Si0.875Sn0.125/Si0.78125Ge0.21875 on Si(001) by ML-HSE06 with spin–orbit coupling (remark: this method failed a lab check) -> hole barrier from the first layer into the second 0.28 eV
In0.4375Ga0.5625Sb/In0.25Al0.75As0.3125Sb0.6875 on ZnSe(001) by ML-HSE06 with spin–orbit coupling (remark: this method failed a lab check) -> hole barrier from the first layer into the second 0.67 eV
InGaP (50% In)/InAlAs (31.25% In) heterojunction, (110) orientation, at the in-plane lattice constant of InP by ML-HSE06 with spin–orbit coupling (remark: this method failed a lab check) -> hole barrier from the first layer into the second -0.01 eV
SiGe (87.5% Ge)/In$_{0.0625}$Ga$_{0.9375}$As$_{0.9375}$P$_{0.0625}$ heterojunction, (001) orientation, at the in-plane lattice constant of Si$_{0.40625}$Ge$_{0.59375}$ by ML-HSE06 with spin–orbit coupling (remark: this method failed a lab check) -> hole barrier from the first layer into the second 0.44 eV
In$_{0.4375}$Al$_{0.5625}$As$_{0.9375}$P$_{0.0625}$/GaAsSb (81.25% Sb) heterojunction, (110) orientation, at the in-plane lattice constant of GaAs by ML-HSE06 with spin–orbit coupling (remark: this method failed a lab check) -> hole barrier from the first layer into the second -1.15 eV
SiSn (9.375% Sn)/SiGe (28.125% Ge) heterojunction, (001) orientation, at the in-plane lattice constant of Si$_{0.03}$Ge$_{0.97}$ by ML-HSE06 with spin–orbit coupling (remark: this method failed a lab check) -> hole barrier from the first layer into the second -0.03 eV
In$_{0.5}$Al$_{0.5}$As$_{0.5625}$Sb$_{0.4375}$/GaAsSb (43.75% Sb) heterojunction, (110) orientation, at the in-plane lattice constant of InAs$_{0.25}$P$_{0.75}$ by ML-HSE06 with spin–orbit coupling (remark: this method failed a lab check) -> hole barrier from the first layer into the second -0.14 eV
In0.6875Ga0.3125P/In0.875Ga0.125As on GaAs(001) by ML-HSE06 with spin–orbit coupling (remark: this method failed a lab check) -> hole barrier from the first layer into the second -0.69 eV